Estimated by a model fitted to DFT

- tetragonal V3B2 (201)/cubic lanthanum oxide (110): estimated r²SCAN+rVV10 (remark: this method failed a lab check: work of separation) work of separation 1.85 J/m²
- hexagonal nickel nitride (0001)/fcc cobalt (100): estimated r²SCAN+rVV10 work of separation 4.28 J/m²
- CsCl-type thorium monotelluride (110)/zinc-blende zinc telluride (110): estimated r²SCAN+rVV10 (remark: this method failed a lab check: work of separation) work of separation 0.87 J/m²
- gold (111) coating on calcium tungstate (001) (scheelite structure): estimated r²SCAN+rVV10 (remark: this method failed a lab check: a work of adhesion's change between two substrates) work of separation 0.43 J/m²
- cubic ZrRu (100)/monoclinic CuAl (11-2): estimated r²SCAN+rVV10 work of separation 4.19 J/m²
- gold (001) coating on TiAl-terminated Ti3AlC (111) (antiperovskite structure): estimated r²SCAN+rVV10 (remark: this method has passed no lab check, and failed one on pairs that react) work of separation 3.92 J/m²
- fcc platinum (100)/monoclinic magnesium metavanadate (001): estimated r²SCAN+rVV10 (remark: this method failed a lab check: work of separation) work of separation 1.07 J/m²
- orthorhombic beryllium silicon nitride (010)/α-B6O (10-11): estimated r²SCAN+rVV10 work of separation 2.78 J/m²
- P4/nmm LaCuOS(001) on Fd-3m MgAl2O4(100): estimated r²SCAN+rVV10 work of separation 1.38 J/m²
- hexagonal tungsten disulfide (0001)/cubic silver bromide (100): estimated r²SCAN+rVV10 work of separation 0.36 J/m²
- orthorhombic MgTe2O5 (110)/cubic lead selenide (100): estimated r²SCAN+rVV10 work of separation 0.53 J/m²
- orthorhombic lead(II) oxide (100)/cubic silicon (110): estimated r²SCAN+rVV10 work of separation 0.43 J/m²
- hexagonal magnesium (10-10)/tetragonal magnesium silicon arsenide (100): estimated r²SCAN+rVV10 (remark: this method failed a lab check: work of separation) work of separation 1.44 J/m²
- cubic zirconium nitride (100)/hexagonal SrAg5 (11-21): estimated r²SCAN+rVV10 work of separation 1.48 J/m²
- 1T-PtTe2 (0001)/cubic V3Sn (111): estimated r²SCAN+rVV10 work of separation 2.43 J/m²
- Pd(111) on TiSi-ended Ti5Si3(10−11) (Mn5Si3 structure): estimated r²SCAN+rVV10 (remark: this method has passed no lab check, and failed one on pairs that react) work of separation 4.54 J/m²